Estimates from a network trained on simulations for materials that may not exist (not simulated directly).

When a (0001) slab of Ti<sub>8</sub>V<sub>15</sub>O<sub>52</sub>(AsO<sub>4</sub>) [R3, No. 146] is calculated with ML-DFT (r2SCAN), the surface energy is 0.46 J/m².

When Eu2Gd4BiS10 [Ccc2] is calculated with ML-DFT (r2SCAN), the formation energy is -2.07 eV per atom.

We ran an ML model of a dielectric-dependent hybrid+SOC on the BiYO<sub>3</sub>–LaY<sub>0.5</sub>Sc<sub>0.5</sub>O<sub>3</sub> heterointerface on a (001) SrTiO<sub>3</sub> substrate (remark: this method failed a lab check) and found that its hole barrier from the first layer into the second is 1.08 eV.

When Sc<sub>12</sub>Ni<sub>6</sub>In intermetallic [Im-3, No. 204] is calculated with ML-r2SCAN+rVV10, the predicted band gap is 0.00 eV.